Estimated by a model fitted to DFT

estimated r2SCAN+rVV10 gives Ni(100) covered by ZrB$_{12}$(100) a separation work of 4.75 J/m².

estimated r2SCAN+rVV10 predicts that tetragonal BaTiO$_{3}$(110) covered by V$_{3}$B$_{2}$(201) (remark: this method failed a lab check: work of separation) has a separation work of 2.29 J/m².

estimated r2SCAN+rVV10 gives YPo(100) covered by ScS(100) a separation work of 0.34 J/m².

estimated r2SCAN+rVV10 gives RbLuS$_{2}$(10$\bar{1}$4) covered by BaAg$_{5}$(10$\bar{1}$0) (remark: this method failed a lab check: work of separation) a separation work of 0.62 J/m².

estimated r2SCAN+rVV10 gives CaTiO$_{3}$(010) covered by Ba$_{4}$Sb$_{2}$O(001) a separation work of 0.96 J/m².

estimated r2SCAN+rVV10 gives CuGaSe$_{2}$(101) covered by Cr$_{3}$C$_{2}$(101) (remark: this method failed a lab check: work of separation) a separation work of 2.13 J/m².

estimated r2SCAN+rVV10 gives V$_{3}$Sn(110) covered by CoPt(100) a separation work of 5.69 J/m².

estimated r2SCAN+rVV10 gives NbC(100) covered by SrSn(111) a separation work of 1.11 J/m².

estimated r2SCAN+rVV10 predicts that Fd-3m MgIn2S4(100) on Pnma MoO3(100) has a separation work of 0.18 J/m².

estimated r2SCAN+rVV10 gives CsPbF$_{3}$(110) covered by V(110) (remark: this method failed a lab check: work of separation) a separation work of 1.21 J/m².

estimated r2SCAN+rVV10 gives MgH$_{2}$(100) covered by MgCl$_{2}$(0001) a separation work of 0.13 J/m².

estimated r2SCAN+rVV10 predicts that Pmmn RuB2(100) on I4122 CdAs2(100) (remark: this method failed a lab check: work of separation) has a separation work of 1.65 J/m².

estimated r2SCAN+rVV10 predicts that P6/mmm CoSn(20-21) on P4/mmm FeNi(001) has a separation work of 3.46 J/m².

estimated r2SCAN+rVV10 gives In$_{2}$Se$_{3}$(10$\bar{1}$0) covered by PtTe$_{2}$(0001) (remark: this method failed a lab check: work of separation) a separation work of 0.27 J/m².

estimated r2SCAN+rVV10 gives NaYS$_{2}$(0001) covered by MoP(10$\bar{1}$0) (remark: this method failed a lab check: work of separation) a separation work of 0.39 J/m².

estimated r2SCAN+rVV10 gives P63/mmc Pt2B(0001) on Im-3m Li(111) a separation work of 2.96 J/m².